Rough figures, taken from calculations and perturbed at random

Calculations on the tungsten-carbon pair (W_Hf–C_O) in baddeleyite-type HfO2 with approximate HSE06 hybrid DFT (remark: C_O–W_Hf can rearrange into a lower defect) yield a trap level Et − Ev (2-/3-) of 6.07 eV. With approximate HSE06 hybrid DFT, we obtain for N on O's site next to S on O's site in α-quartz SiO2 (P3221) an E_bind (isolated defects minus complex) for N_O^{1-} + S_O^{0} → (N_O–S_O)^{1-} of 0.03 eV. With approximate HSE06 hybrid DFT, we obtain for the vacancy-nitrogen pair (V_Se–N_Se) in zincblende ZnSe (No. 216) a trap level Et − Ev (1+/1-) of 1.81 eV. With approximate HSE06 hybrid DFT, we obtain for Ge on Zr's site next to a vacancy of O in monoclinic ZrO2 (P21/c) an E_bind (isolated defects minus complex) for Ge_Zr^{2-} + V_O^{0} → (Ge_Zr–V_O)^{2-} of 1.17 eV. Calculations on the chlorine-carbon pair (Cl_O–C_O) in alpha-Al2O3 (No. 167) with approximate HSE06 hybrid DFT yield an E_bind (isolated defects minus complex) for C_O^{1-} + Cl_O^{1+} → (C_O–Cl_O)^{0} of 0.88 eV. Calculations on the hydrogen-magnesium pair (H_i–Mg_C) in cubic diamond (C) with approximate HSE06 hybrid DFT (remark: at or just beyond a band edge in HSE06) yield a trap level Et − Ev (2+/1+) of -0.12 eV. Calculations on the gallium-copper pair (Ga_As–Cu_Ga) in zincblende GaAs with approximate HSE06 hybrid DFT (remark: Cu_Ga–Ga_As can rearrange into a lower defect) yield a trap depth Ec − Et (0/1-) of 1.06 eV. Calculations on the hafnium-aluminum pair (Hf_In–Al_Zn) in InGaZnO4 (No. 10) (modeled as an ordered alloy) with approximate HSE06 hybrid DFT yield an E_bind (isolated defects minus complex) for neutral defects of -0.03 eV. With approximate HSE06 hybrid DFT, we obtain for the hydrogen-carbon pair (H_i–C_N) in h-BN an E_bind (isolated defects minus complex) for neutral defects of 4.24 eV. With approximate HSE06 hybrid DFT, we obtain for the vacancy-fluorine pair (V_Ga–F_O) in β-Ga2O3 (No. 12) (remark: v_Ga can rearrange into a lower defect) an E_bind (isolated defects minus complex) for neutral defects of 3.42 eV. With approximate HSE06 hybrid DFT, we obtain for the oxygen-yttrium pair (O_i–Y_La) in A-La2O3 a trap depth Ec − Et (0/2-) of 3.12 eV. With approximate r2SCAN meta-GGA, we obtain for Au_i diffusion in rocksalt MgO (No. 225) (q=+1) a 3D migration barrier of 0.28 eV. With approximate HSE06 hybrid DFT, we obtain for the vacancy-fluorine pair (V_C–F_C) in 4H-SiC (No. 186) an E_bind (isolated defects minus complex) for F_C^{1+} + V_C^{2+} → (F_C–V_C)^{3+} of 0.46 eV. With approximate HSE06 hybrid DFT, we obtain for F on O's site next to Si on Ge's site in α-quartz GeO2 (P3121) (remark: F_O–Si_Ge(-1) has rearranged away from the named sites) an E_bind (isolated defects minus complex) for Fermi level at the conduction band minimum of -0.22 eV. With approximate HSE06 hybrid DFT, we obtain for the scandium-carbon pair (Sc_Ga–C_Ga) in wurtzite GaN (No. 186) a trap level Et − Ev (1+/0) of 2.9 eV. With approximate HSE06 hybrid DFT, we obtain for Y migration by the vacancy mechanism in AlN (P63mc) (wurtzite, on Al's site, paired with a vacancy of Al, charge -3) a migration barrier within the (0 0 1) plane of 2.52 eV.